VWIr (I4mm, #107) by ML-r²SCAN -> minimum Drude plasma frequency over polarization directions 4.29 eV